interface of Zn0.5Cd0.5S0.1875Se0.5625Te0.25 with InAsP (P fraction 0.5625) (substrate: InAs(110)) by ML-HSE06 with spin–orbit coupling (remark: this method failed a lab check) -> conduction-band edge of InAs0.4375P0.5625 above that of Zn0.5Cd0.5S0.1875Se0.5625Te0.25 -0.29 eV
interface between Ti (0001) and rutile-structured TiO2 (101) by ML-r2SCAN+rVV10 (remark: this method failed a lab check) -> interfacial work of separation 3.68 J m-2
SnSr3Na3Cs5As6 [P21/c, no. 14] by ML-r²SCAN -> r2SCAN-BTE orientationally averaged lattice thermal conductivity at 300 K in the isotopically pure limit 0.50 W/m-K
In0.9375Ga0.0625As0.5625Sb0.4375/Zn0.4375Cd0.5625S0.6875Te0.3125 on AlAs0.625Sb0.375(001) by ML-HSE06 with spin–orbit coupling (remark: this method failed a lab check) -> valence-band edge of In0.9375Ga0.0625As0.5625Sb0.4375 above that of Zn0.4375Cd0.5625S0.6875Te0.3125 1.19 eV
MnMg3 [Pm-3m], Mn and Mg on each other's sites, charge: 0 by ML-r²SCAN -> swap energy ΔE_swap for two nearby atoms 0.18 eV
amorphous Ge41Si39Sn20 oxide by ML-r²SCAN (remark: a learned potential made the glass) -> zero-frequency dielectric constant 6.13
interface between CuAu (101) and Al-terminated Ti3AlC2 (0001) by ML-r2SCAN+rVV10 (remark: this method failed a lab check) -> interfacial work of separation 2.99 J m-2
Ca6ZnGa5Cu3W [C2/m] by ML-r²SCAN -> E_form -0.31 eV/atom